CsScHf3O8 [Cm], (100) surface
functional: ML-r2SCAN meta-GGA
ionization potential (IP): 4.15 eV

SnRa₂O₄ [Pbam], (111) face
functional: ML-r2SCAN meta-GGA
ionization potential (IP): 3.78 eV

C₁₀H₆Te₂ [C2/m], (001) face
functional: ML-r2SCAN+rVV10
ionization potential (IP): 4.71 eV

CrTlGeSe₃ [P2₁/m], (010) face
functional: ML-r2SCAN+rVV10
ionization potential (IP): 4.52 eV

VTa₂Ho₃O₁₂ [I4₁/amd], (100) face
functional: ML-r2SCAN meta-GGA
remark: 4f levels left out
ionization potential (IP): 7.00 eV

SrGa₂O₄ (strontium gallate) [Pnma], (130) face
functional: ML-GGA-PBEsol
ionization potential (IP): 4.99 eV

VAg₂KSe₄ [Ama2], (010) face
functional: ML-r2SCAN+rVV10
ionization potential (IP): 4.90 eV

Ag2HfF6 [Amm2], (010) surface
functional: ML-r2SCAN meta-GGA
ionization potential (IP): 6.80 eV

C₁₀H₄CuN₅O₂ [P1̄], (101̄) face
functional: ML-r2SCAN meta-GGA
ionization potential (IP): 5.13 eV

RbTiO3 [C2/m], (31-2) surface
functional: ML-r2SCAN meta-GGA
ionization potential (IP): 4.94 eV

Cr₄GaLiSe₈ [F4̄3m], (110) face
functional: ML-r2SCAN meta-GGA
ionization potential (IP): 5.32 eV

Cr₂BiNaO₈ [I4̄m2], (100) face
functional: ML-r2SCAN meta-GGA
ionization potential (IP): 7.83 eV